ML-r2SCAN meta-GGA gives Cu2MnAl-type Ti2FeGa(210) surface a workfunction of 3.96 eV.
ML-r2SCAN meta-GGA predicts that monoclinic Th3MnNi6N8(001) surface [Pm, #6] has a workfunction of 3.55 eV.
ML-r2SCAN meta-GGA gives cubic UTl(111) surface [Pm-3m, #221] a workfunction of 3.53 eV.
ML-r2SCAN meta-GGA gives tetragonal Eu2OsH5(100) surface [I4mm, #107] a workfunction of 2.46 eV.
ML-r2SCAN meta-GGA predicts that the (11-20) surface of Gd2MgAu4Ge3 [R3m] has a workfunction of 4.17 eV.
ML-r2SCAN meta-GGA predicts that the (101) surface of Na4AlZn [I422] has a workfunction of 2.62 eV.
ML-r2SCAN meta-GGA gives rhombohedral Ta15C13(10-17) surface [R-3m, #166] a workfunction of 3.66 eV.
ML-r2SCAN meta-GGA gives tetragonal MgCoGe(101) surface [P4/nmm, #129] a workfunction of 3.67 eV.
ML-r2SCAN meta-GGA predicts that tetragonal Dy3Sn3Rh2(101) surface [I4/mmm, #139] has a workfunction of 3.60 eV.
ML-r2SCAN+rVV10 predicts that the (0001) surface of Ba6Sr2La4Bi6Au3 [R-3m] has a workfunction of 2.32 eV.
ML-DFT (PBEsol) predicts that the (112) surface of LaHf2Ge2 [I4/mmm] has a workfunction of 3.76 eV.
ML-r2SCAN meta-GGA predicts that orthorhombic Sc3BiSb2(111) surface [Cmcm, #63] has a workfunction of 4.17 eV.